Surrogate-model predictions

- θ-Al2O3 in C2/m, Ta on Al's site next to a vacancy of Al: ML-hybrid DFT (HSE06) (remark: shallow levels aren't counted) Ec − ε(0/-) 5.05 eV
- hexagonal boron nitride, complex formed by Cd at the B position and Al at the B position: ML-predicted hybrid DFT (HSE06) association energy for Al_B²⁻ + Cd_B⁻ -> (Al_B–Cd_B)³⁻ (positive = bound) -0.69 eV
- CaF2 in Fm-3m, I migration by the vacancy mechanism, fluorite-type, on F's site, paired with a vacancy of F, charge +1: surrogate hybrid DFT (HSE06) migration barrier 2.43 eV
- zinc-blende SiGe, complex formed by an interstitial H atom and Sb at the Si position, ordered alloy: ML-predicted hybrid DFT (HSE06) (remark: shallow levels aren't counted) ε(2+/0) − Ev 0.06 eV
- monoclinic zirconia in P21/c, Sb hopping between interstitial positions, q=+1: ML-estimated hybrid DFT (HSE06) migration barrier 2.14 eV
- C in Fd-3m, Ag on C's site next to Cr on C's site: ML-hybrid DFT (HSE06) association energy for Fermi energy at the valence band edge (positive = bound) 3.55 eV
- sinoite (disilicon dinitride oxide), complex formed by S at the O position and La at the Si position: estimated hybrid DFT (HSE06) association energy for Fermi energy at the conduction band edge (positive = bound) -0.07 eV
- wurtzite aluminum nitride in P63mc, complex formed by Si at the N position and S at the N position: ML-estimated hybrid DFT (HSE06) association energy for S_N⁰ + Si_N⁻ -> (S_N–Si_N)⁻ (positive = bound) 0.26 eV
- InGaZnO4 in P2/m, As on Ga's site next to Sr on Zn's site, an ordered alloy: estimated hybrid DFT (HSE06) (remark: shallow levels aren't counted) ε(2+/0) − Ev 2.71 eV
- wurtzite GaN in P63mc, vacancy of N next to interstitial Ga: ML-hybrid DFT (HSE06) (remark: shallow levels aren't counted) Ec − ε(+/0) 0.61 eV
- monoclinic hafnium oxide, complex formed by an interstitial Cr atom and Sn at the Hf position: surrogate hybrid DFT (HSE06) association energy for Sn_Hf⁻ + Cr_i⁰ -> (Sn_Hf–Cr_i)⁻ (positive = bound) 0.71 eV
- 4H-silicon carbide in P63mc, complex formed by an interstitial Na atom and Bi at the Si position: ML-estimated hybrid DFT (HSE06) (remark: shallow levels aren't counted) ε(2+/0) − Ev 1.88 eV
- monoclinic gallium oxide, complex formed by an interstitial Cu atom and Sr at the Ga position: estimated hybrid DFT (HSE06) (remark: shallow levels aren't counted) ε(+/0) − Ev 2.28 eV
- silicon-I, complex formed by a substitutional Au atom and a substitutional Al atom: ML-predicted hybrid DFT (HSE06) association energy for Al_Si⁻ + Au_Si⁻ -> (Al_Si–Au_Si)²⁻ (positive = bound) 0.31 eV
- zinc-blende indium phosphide, complex formed by an interstitial N atom and Sc at the In position: estimated hybrid DFT (HSE06) (remark: shallow levels aren't counted) ε(+/0) − Ev 0.52 eV
- hexagonal lanthanum oxide in P-3m1, complex formed by a vacancy on the La sublattice and In at the La position: estimated hybrid DFT (HSE06) association energy for In_La⁰ + V_La⁰ -> (In_La–V_La)⁰ (positive = bound) 0.44 eV
- garnet YAG in Ia-3d, La hopping between interstitial positions, q=+3: ML-estimated DFT (r2SCAN) migration barrier 1.54 eV
- tetragonal rutile tin dioxide, complex formed by an interstitial Mn atom and C at the O position: estimated hybrid DFT (HSE06) association energy for C_O²⁺ + Mn_i³⁺ -> (C_O–Mn_i)⁵⁺ (positive = bound) -0.65 eV
- beta-silicon nitride in P63/m, complex formed by Ga at the Si position and Ag at the Si position: estimated hybrid DFT (HSE06) association energy for Ag_Si⁰ + Ga_Si⁻ -> (Ag_Si–Ga_Si)⁻ (positive = bound) 0.2 eV
- wurtzite BeO in P63mc, Ti on Be's site next to interstitial H: estimated hybrid DFT (HSE06) association energy for neutral defects (positive = bound) 3.24 eV
- bixbyite In2O3 in Ia-3, Nb on In's site next to Sn on In's site: ML-predicted hybrid DFT (HSE06) association energy for Nb_In²⁺ + Sn_In⁺ -> (Nb_In–Sn_In)³⁺ (positive = bound) -0.63 eV
- rock-salt magnesium oxide, complex formed by an interstitial N atom and an interstitial Cu atom: ML-estimated hybrid DFT (HSE06) association energy for Cu_i⁺ + N_i⁰ -> (Cu_i–N_i)⁺ (positive = bound) 1.01 eV
- Y2O3 in Ia-3, Na migration by the interstitial mechanism, bixbyite, charge +1: ML-predicted DFT (r2SCAN) migration barrier 1.33 eV
- SrTiO3 in I4/mcm, N migration by the interstitial mechanism, tetragonal, charge -3: surrogate hybrid DFT (HSE06) migration barrier 1.64 eV
- germanium-I, complex formed by a substitutional vanadium atom and a substitutional Cl atom: ML-hybrid DFT (HSE06) association energy for Cl_Ge²⁺ + vanadium_Ge⁻ -> (Cl_Ge–vanadium_Ge)⁺ (positive = bound) 1.69 eV
- C-type scandium oxide, complex formed by P at the O position and C at the O position: ML-estimated hybrid DFT (HSE06) association energy for C_O⁺ + P_O⁻ -> (C_O–P_O)⁰ (positive = bound) 2.55 eV
- HZO in Pc, complex formed by Zn at the Zr position and Cd at the Zr position, ordered alloy: ML-estimated hybrid DFT (HSE06) association energy for Cd_Zr²⁻ + Zn_Zr²⁻ -> (Cd_Zr–Zn_Zr)⁴⁻ (positive = bound) -0.41 eV
- SiO2 in P3221, Zn migration by the interstitial mechanism, α-quartz, charge +1: surrogate DFT (r2SCAN) migration barrier 0.12 eV
- quartz-type germanium dioxide, complex formed by a vacancy on the O sublattice and C at the Ge position: ML-estimated hybrid DFT (HSE06) association energy for C_Ge⁰ + V_O⁰ -> (C_Ge–V_O)⁰ (positive = bound) 0.21 eV
- rhombohedral LaAlO3 in R-3c, Ge on Al's site next to P on La's site: ML-hybrid DFT (HSE06) association energy for Ge_Al⁺ + P_La³⁻ -> (Ge_Al–P_La)²⁻ (positive = bound) 0.72 eV
- SnO in P4/nmm, Pd migration by the interstitial mechanism, tetragonal, charge 0: ML-estimated DFT (r2SCAN) migration barrier 0.62 eV
- zincite (zinc oxide), complex formed by an interstitial Cl atom and an interstitial Be atom: ML-hybrid DFT (HSE06) association energy for Be_i²⁺ + Cl_i⁺ + 2 e⁻ -> (Be_i–Cl_i)⁺ (positive = bound) -0.13 eV